# Predictions of a model fitted to DFT for materials that may not exist

Calculations on Ac₂HfZr₃MoO₁₄ (space group Cm) with ML-r2SCANh yield an ε(0) of 28.7.
With ML-r2SCANh, we obtain for Cu2Al2O5 (space group C2/c) an ε(0) of 9.2.
With ML-DFT (r2SCAN), we obtain for Mg₂Ti₃O₈ (space group C2/m) an ε(0) of 45.8.
Calculations on HgFe₂Se₄ (space group I4̄) with ML-DFT (r2SCAN) yield an ε(0) of 15.3.